# ML estimates

Compound  Symmetry  Theory  Remark  Result
LaVO4(010) [P21/c] contacted by TiN(100) [Fm-3m]  -  ML-r²SCAN+rVV10 with HSE06 band edges  this method failed a lab check  Schottky barrier height for electrons 0.55 eV
RbSmSiO4  P212121, #19  ML-r²SCAN+rVV10  -  effective hole mass 5.7 m₀
W2OsC2(010) surface  Pnnm, #58  ML-r²SCAN  -  WF 4.85 eV
BaMg5Sb4  P-3m1, #164  ML-r²SCAN and r²SCAN+rVV10  -  total (electronic + ionic) dielectric constant 21.1
RhAl4(10-10) surface  P63/mmc, #194  ML-r²SCAN  -  WF 4.17 eV
non-crystalline silicon lanthanum oxynitride (La/(Si+La) = 0.3, N/(N+O) = 0.09)  -  ML-HSE06  a learned potential made the glass  estimated band gap (tail states included) 5.00 eV
KBiS2(10-11) [R-3m] on a MoSe2(0001) [P63/mmc] substrate, lattice match 2  -  ML-r²SCAN+rVV10  this method failed a lab check  W_sep 0.23 J/m²
CaLa2AlN  P4/mmm, #123  ML-r²SCAN+rVV10  -  plasma energy 1.84 eV